Note: every value here is a machine-learned estimate of the named method's result; none was calculated or measured. Some random noise has been added.

Method: ML-r²SCAN+rVV10; property: work of separation (relaxed separated slabs minus the joined interface, per unit area, with the impurity on its preferred side); structure: a film of Rh(111) on cubic perovskite-structured KTaO3(110) with 10.4 F atoms per square nanometre at the interface (remark: this method failed a lab check: a work of adhesion's change between two substrates); value: 1.82 J m-2.
Going by ML-DFT (r2SCAN), the interfacial work of separation (both surfaces relaxed, impurity retained by the one that binds it more strongly) for the Ru(0001)/γ-LiAlO2-structured LiAlO2(100) interface after the addition of C at 13.5 atoms per nm² (remark: not checked against measurements) should be 0.1 J m-2.
Within ML-r²SCAN+rVV10, the relaxed work of separation (impurity left on the energetically preferred surface) for the interface between K(110) and FeB-structured TiSi(001) containing O at an areal density of 5.7 nm^-2 (remark: this method has passed no lab check, and failed one on pairs that react) comes to 1.55 J m-2.
The ML-DFT (r2SCAN) functional places the impurity-modified work of separation for the Pt(111)-on-rhombohedral oxyfluoride-structured YOF(0001) interface carrying 3.5 H atoms per square nanometre (remark: not checked against measurements) at 0.1 J m-2.
ML-r²SCAN+rVV10 | Rh(111) on delafossite-structured PtCoO2(11-20) with Mg at 10.4 atoms per nm² where the two meet (remark: this method has passed no lab check, and failed one on pairs that react) | relaxed adhesion energy (work per area to split the interface, minimized over which surface keeps the impurity) | 3.2 J m-2
Evaluating the relaxed separation work for Pt(001)/TiO2(100) (rutile type) with F impurities at 8.6e14 cm⁻² between film and substrate (remark: not checked against measurements) with ML-DFT (r2SCAN) gives 0.9 J m-2.
In ML-r²SCAN+rVV10, the relaxed work of separation (impurity left on the energetically preferred surface) associated with the Bi(0001)/MnP-structured NiSi(011) stack with O at 2.43 monolayer coverage between the layers (remark: this method has passed no lab check, and failed one on pairs that react) is 0.36 J m-2.
With exchange and correlation described by ML-r²SCAN+rVV10, the relaxed interfacial work of separation for a layer of Ag(001) on a substrate of HfO2(210) (polar orthorhombic hafnia type) with Al at a coverage of 0.57 ML sandwiched between them (remark: this method failed a lab check: a work of adhesion's change between two substrates) is 1.9 J m-2.
In the case of the W(110)/C-terminated ζ-Fe2N-structured W2C(110) junction incorporating 13.8 atoms/nm² of S (remark: not checked against measurements), the impurity-modified work of separation from ML-DFT (r2SCAN) is 1.1 J m-2.
The ML-DFT (r2SCAN) data give the work of adhesion (energy per area to part the interface into relaxed surfaces, leaving the impurity where the energy is lower) for Rh(111) on rock salt-structured TiN(001) with a sheet density of 5.6e14 N atoms per cm² where the two meet (remark: not checked against measurements) as about 0.9 J m-2.
Density functional theory with ML-DFT (r2SCAN) puts the relaxed work of separation (impurity left on the energetically preferred surface) for Rh(111) on Al2O3(0001) (corundum type) with 2.6 atoms/nm² of H trapped beneath the film (remark: not checked against measurements) at 0.7 J m-2.
We report the ML-DFT (r2SCAN) relaxed separation energy per unit area for the interface between Au(111) and SiC(110) (zinc blende type) containing a sheet density of 8.5e14 B atoms per cm² (remark: not checked against measurements) as about 3.0 J m-2.
